Output of a DFT surrogate for known or invented materials

Compound  Functional  Remark  Work of adhesion W_ad for rigid separation [J m-2]
Mo3Sr deposited on amorphous SiO2  ML-r²SCAN  a learned potential made the glass  2.23
W3Si deposited on amorphous Al2O3  ML-r²SCAN  a learned potential made the glass  1.56
Mo3La deposited on amorphous HfO2, with 7 interfacial O atoms per nm²  ML-r²SCAN  a learned potential made the glass  3.11
crystalline HfScN2 deposited on amorphous ZrO2  ML-r²SCAN  a learned potential made the glass  2.62
AlLu deposited on amorphous HfO2  ML-r²SCAN  a learned potential made the glass  3.29
Hf3Sc deposited on amorphous HfSiO4, with 2 interfacial O atoms per nm²  ML-r²SCAN  a learned potential made the glass  2.95
crystalline NiHf deposited on amorphous Al2O3, with 4.5 interfacial O atoms per nm²  ML-r²SCAN  a learned potential made the glass  3.40
HfNi deposited on amorphous SiO2  ML-r²SCAN  a learned potential made the glass  2.29